These calculated values have been blurred a little, so none is exact

- monoclinic HfO2 (space group P21/c, #14), complex of a substitutional N impurity at the O site and Li at an interstitial site: approximate HSE (remark: N_O–Li_i(+5) may not be converged) transition level above valence band (+5/+3) 1.61 eV
- HfZrO4 (space group Pc, #7), complex of a substitutional Ga impurity at the Hf site and a substitutional Sr impurity at the Hf site, ordered alloy phase: approximate HSE (remark: the host may rearrange around Ga_Hf–Sr_Hf(0); the host may rearrange around Ga_Hf–Sr_Hf(-1)) transition level above valence band (0/-1) 0.92 eV
- m-ZrO2, complex of a substitutional Ti impurity at the Zr site and a Zr-site vacancy: approximate HSE (remark: the host may rearrange around Ti_Zr–v_Zr(0); the host may rearrange around Ti_Zr–v_Zr(-2); Ti_Zr–v_Zr can rearrange into a lower defect) transition level above valence band (0/-2) 2.33 eV
- GaN, complex of a substitutional Al impurity at the Ga site and Be at an interstitial site: approximate HSE (remark: at or just beyond a band edge in HSE06) transition level above valence band (+2/+1) 3.25 eV